Pd13Te3 (space group Fd-3m) by ML-r2SCAN -> vibrational free energy at 600 K -216 meV/atom
Mg<sub>2</sub>O<sub>4</sub>Sr (space group Imma), at 300 K by ML-r²SCAN+U -> percentage contribution of four-phonon processes to the scattering of heat-carrying phonons 8.6
AlB<sub>2</sub>F<sub>12</sub>NaRb<sub>2</sub> (space group P-1) by ML-r2SCAN -> vibrational free energy at 298 K 31 meV/atom
Bi(0001) on PtCoO2(01−12) (delafossite structure) by ML-r²SCAN+rVV10 (remark: this method failed a lab check) -> contact angle 0 deg